Surrogate-model predictions

Within ML-estimated r²SCAN+rVV10, cubic Laves phase NdMg$_2$(111)/hexagonal ZrB$_2$(0001) is found to have a work of separation of 3.98 J/m².
Within ML-estimated r²SCAN+rVV10, antifluorite Ir$_2$P(110)/orthorhombic Sb$_2$Se$_3$(101) (remark: this method failed a lab check: work of separation) is found to have a work of separation of 1.51 J/m².
ζ-Fe2N-type W$_2$C(010)/monoclinic Pb$_2$O$_3$(10$\bar{1}$) was studied in ML-estimated r²SCAN+rVV10 (remark: this method failed a lab check: work of separation), where its work of separation equals 4.22 J/m².
cubic CoSi(110)/rhombohedral KLaS$_2$(10$\bar{1}$4) was studied in ML-estimated r²SCAN+rVV10 (remark: this method failed a lab check: work of separation), where its work of separation equals 0.84 J/m².
Pm-3m MgAg(111) on P4/nmm SmSF(001) was studied in ML-estimated r²SCAN+rVV10 (remark: this method failed a lab check: work of separation), where its work of separation equals 1.12 J/m².
Within ML-estimated r²SCAN+rVV10, D03-ordered Fe$_3$Al(110)/cubic Na$_2$S(111) (remark: this method failed a lab check: work of separation) is found to have a work of separation of 0.67 J/m².
Within ML-estimated r²SCAN+rVV10, tetragonal TaO$_2$(110)/hexagonal Be(10$\bar{1}$0) is found to have a work of separation of 1.7 J/m².
Within ML-estimated r²SCAN+rVV10, rhombohedral Ni$_3$C(01$\bar{1}$2)/face-centered cubic Au(110) is found to have a work of separation of 3.21 J/m².